Estimated by a model fitted to DFT

surrogate HSE06 run on m-zirconium dioxide, defect pair of a N-for-O substitution and Li at an interstitial site (remark: shallow levels aren't counted) finished: transition level below conduction band (+3/0) = 3.62 eV
ML-HSE06 run on HZO (space group Pc), defect pair of a N-for-O substitution and Cr at an interstitial site, modeled as an ordered alloy (remark: shallow levels aren't counted) finished: transition level below conduction band (+3/+2) = 3.9 eV
ML-predicted HSE06 run on bixbyite indium(III) oxide, defect pair of a Sn-for-In substitution and Mn at an interstitial site (remark: shallow levels aren't counted) finished: transition level below conduction band (+3/+2) = 1.04 eV
ML-predicted HSE06 run on 2H-MoS2 (space group P63/mmc), C on S's site next to Te on S's site (remark: shallow levels aren't counted) finished: transition level below conduction band (-1/-2) = 0.08 eV